Values estimated by a neural network for real and hypothetical materials.

- TiGa3 on ZnSe(001): ML-r2SCAN specific interface energy γi 0.8 J/m2
- YRh5In4 in P4/mmm: ML-r2SCAN B0 156 GPa
- amorphous Ta66Si34 oxide: ML-r2SCAN (remark: a learned potential made the glass) static dielectric constant ε0 11
- InAs1−xPx (x = 0.875)/Al0.25Ga0.75As0.125Sb0.875 heterojunction, coherently strained to (001)-oriented InAs: ML-HSE06+SOC (remark: this method failed a lab check) band offset VBM(InAs0.125P0.875) − VBM(Al0.25Ga0.75As0.125Sb0.875) -0.7 eV
- cubic antiperovskite Sr3BiN, substitutional S impurity at the Bi site (S_Bi): ML-HSE06 (remark: further charges may be stable) (0/-) charge transition level above the VBM 1.2 eV
- Mn3TeS2 in Ibam, #72, (010) face: ML-r2SCAN+D4 VBM depth below vacuum 5.5 eV
- β-Al0.25In0.25Ga1.5O3/β-(AlxIn1−x)2O3 (x = 0.75) heterojunction, coherently strained to (−201)-oriented β-Ga2O3: an ML model of a dielectric-dependent hybrid+SOC (remark: this method failed a lab check) band offset CBM(β-Al1.5In0.5O3) − CBM(β-Al0.25In0.25Ga1.5O3) 0.9 eV
- Ag2FeGeS4 in Pmn21, #31: ML-r2SCAN and HSE06 ε∞ 6.2
- ordered K1.5Na0.5YCl5 in C2/c, #15, (001) face: ML-r2SCAN VBM depth below vacuum 7.3 eV
- amorphous As19Te72S9: ML-HSE06 (remark: a learned potential made the glass) estimated electronic band gap ignoring tail states 1.3 eV
- VPd5Pt3Se14 in P-3m1: ML-r2SCAN+rVV10 formation enthalpy -0.4 eV per atom
- AcAg2O4 in C2/c, #15: ML-r2SCAN+rVV10 electron effective mass m* 3 mₑ
- Hf2Ga on a β-Ga2O3(001) substrate: ML-r2SCAN with HSE06 band edges (remark: this method failed a lab check) n-type barrier height -0.1 eV
- Ge0.23Si0.11Se0.27S0.39 glass: an ML model of a learned potential density (d) 2.9 g/cm^3
- Cr(110) coating on Sn-terminated orthorhombic perovskite-structured CaSnO3(010): ML-r2SCAN+rVV10 with HSE06 band edges n-type barrier height 0.6 eV
- ZrBr4 in Pca21, #29: ML-r2SCAN+rVV10 estimated energy band gap 3.1 eV
- Fr2LiAlBiP in Ibam, Al on Bi's site, in the growth that favours it most: ML-r2SCAN with HSE06 band edges (remark: further charges may be stable) formation energy with the Fermi level at midgap 1.7 eV
- Cr2NiPt in Pmma, #51: ML-r2SCAN B0 168 GPa
- K4Sm10Pt2S19O4 in P-1, #2: ML-r2SCAN effective mass (holes) 4 mₑ
- Ag0.06Sb0.28Se0.66 glass: ML-r2SCAN+rVV10 (remark: a learned potential made the glass) tensile modulus 21 GPa
- ordered Zr0.9375Ti0.0625O2 in P1, #1: ML-HSE06 estimated energy band gap 4.8 eV
- VAl2 in P42/nbc, #133, (100) face: ML-RPBE Ead of H using RPBE -0.4 eV
- Y5ScN6 in C2/m, #12, substitutional C impurity at the N site (C_N): ML-r2SCAN with HSE06 band edges (remark: further charges may be stable) (0/-) charge transition level above the VBM 0.7 eV
- ordered ZnTe0.5Se0.5 in R3m, #160, substitutional Al impurity at the Zn site (Al_Zn): ML-HSE06 (remark: further charges may be stable) (+/0) charge transition level above the VBM 1.5 eV